Estimated by a model fitted to DFT

[ML-r2SCAN+rVV10] HfRu(100) (Pm-3m)/AlGaAs₂(112) (P-4m2) [zincblende (110)] stack (remark: this method failed a lab check: work of separation): ideal work of separation (W_sep) = 3.31 J/m^2
[ML-r2SCAN+rVV10] CaAg(010) (Cmcm)/Hf(10-10) (P6₃/mmc) stack: ideal work of separation (W_sep) = 1.96 J/m^2
[ML-r2SCAN+rVV10] Ta₂GaC(0001) (P6₃/mmc)/LaPt₂(111) (Fd-3m) stack: ideal work of separation (W_sep) = 3.68 J/m^2
[ML-r2SCAN+rVV10] GaSb(100) (F-43m)/Bi₂O₂Se(101) (I4/mmm) stack: ideal work of separation (W_sep) = 0.81 J/m^2
[ML-r2SCAN+rVV10] AuSn(10-10) (P6₃/mmc)/PbSe(111) (Fm-3m) stack (remark: this method failed a lab check: work of separation): ideal work of separation (W_sep) = 0.51 J/m^2
[ML-r2SCAN+rVV10] InTe(110) (Fm-3m)/VIr₃(110) (Pm-3m) stack: ideal work of separation (W_sep) = 2.78 J/m^2
[ML-r2SCAN+rVV10] TaO₂(110) (P4₂/mnm)/InGaN₂(010) (Pmc2₁) [wurtzite (10-10)] stack (remark: this method failed a lab check: work of separation): ideal work of separation (W_sep) = 2.15 J/m^2
[ML-r2SCAN+rVV10] LuIr₂(100) (Fd-3m)/Hf₂Si(101) (I4/mcm) stack: ideal work of separation (W_sep) = 4.4 J/m^2
[ML-r2SCAN+rVV10] Hf₂Si(001) (I4/mcm)/ScPtSb(100) (F-43m) stack (remark: this method failed a lab check: work of separation): ideal work of separation (W_sep) = 2.92 J/m^2
[ML-r2SCAN+rVV10] Ba₂ZnAs₂(010) (Ibam)/BN(0001) (P6₃/mmc) stack: ideal work of separation (W_sep) = 0.35 J/m^2
[ML-r2SCAN+rVV10] I41/a BaAu2O4(112) on Fm-3m SrTe(100): ideal work of separation (W_sep) = 1.5 J/m^2
[ML-r2SCAN+rVV10] Nb₃Se₄(10-10) (P6₃/m)/Mo₅Si₃(101) (I4/mcm) stack: ideal work of separation (W_sep) = 2.37 J/m^2
[ML-r2SCAN+rVV10] YAlO₃(001) (Pnma)/PbS(110) (Fm-3m) stack: ideal work of separation (W_sep) = 0.8 J/m^2
[ML-r2SCAN+rVV10] Sb₂TeSe₂(0001) (R3m)/HfO₂(101) (P4₂/nmc) stack: ideal work of separation (W_sep) = 0.32 J/m^2
[ML-r2SCAN+rVV10] Cu(100) (Fm-3m)/AlNbO₄(110) (C2/m) stack (remark: this method failed a lab check: work of separation): ideal work of separation (W_sep) = 1.07 J/m^2
[ML-r2SCAN+rVV10] Ta₂N(11-2-1) (P-31m)/CuGaTe₂(110) (I-42d) stack (remark: this method failed a lab check: work of separation): ideal work of separation (W_sep) = 1.99 J/m^2
[ML-r2SCAN+rVV10] AlAs(110) (F-43m)/Sm₂O₂Se(01-11) (P-3m1) stack: ideal work of separation (W_sep) = 0.9 J/m^2
[ML-r2SCAN+rVV10] FeAl₃Si₂(110) (Pbcn)/YZn(110) (Pm-3m) stack: ideal work of separation (W_sep) = 2.52 J/m^2
[ML-r2SCAN+rVV10] I41/amd Mo2N(001) on P4/nmm NaMgAs(001) (remark: this method failed a lab check: work of separation): ideal work of separation (W_sep) = 0.86 J/m^2
[ML-r2SCAN+rVV10] ZrMo₂(100) (Fd-3m)/HfZrO₄(001) (P-1) [baddeleyite (001)] stack (remark: this method failed a lab check: work of separation): ideal work of separation (W_sep) = 2.7 J/m^2
[ML-r2SCAN+rVV10] film of TiN(001) on AlF₃(10−10) (remark: this method failed a lab check: a work of adhesion's change between two substrates): separation work = 0.45 J/m^2
[ML-r2SCAN+rVV10] YSi₂(001) (I4₁/amd)/KTbS₂(10-11) (R-3m) stack (remark: this method failed a lab check: work of separation): ideal work of separation (W_sep) = 0.57 J/m^2
[ML-r2SCAN+rVV10] Pnma ZrGe(010) on Pnma NiGe(001): ideal work of separation (W_sep) = 2.73 J/m^2
[ML-r2SCAN+rVV10] I4/mcm Hf2Ge(211) on P4/nmm BaHI(001) (remark: this method failed a lab check: work of separation): ideal work of separation (W_sep) = 0.53 J/m^2
[ML-r2SCAN+rVV10] Pb(100) (Fm-3m)/Bi₂TeO₆(010) (Cmce) stack (remark: this method failed a lab check: work of separation): ideal work of separation (W_sep) = 0.95 J/m^2
[ML-r2SCAN+rVV10] P6422 TaSi2(0001) on P63/mmc Co(10-11): ideal work of separation (W_sep) = 4.81 J/m^2
[ML-r2SCAN+rVV10] LiI(110) (Fm-3m)/BN(110) (F-43m) stack: ideal work of separation (W_sep) = 0.37 J/m^2
[ML-r2SCAN+rVV10] BaNiF₆(11-20) (R-3m)/GaN(110) (F-43m) stack: ideal work of separation (W_sep) = 0.89 J/m^2
[ML-r2SCAN+rVV10] Pnma PdGe(101) on P-3m1 HfTe2(0001): ideal work of separation (W_sep) = 0.8 J/m^2
[ML-r2SCAN+rVV10] Ni₃N(10-11) (P6₃22)/Rh(111) (Fm-3m) stack: ideal work of separation (W_sep) = 4.21 J/m^2
[ML-r2SCAN+rVV10] YGe₃(010) (Cmcm)/TiNiSn(110) (F-43m) stack (remark: this method failed a lab check: work of separation): ideal work of separation (W_sep) = 2.86 J/m^2
[ML-r2SCAN+rVV10] P4/nmm TaMoN(001) on Pnma PtSi(100): ideal work of separation (W_sep) = 2.14 J/m^2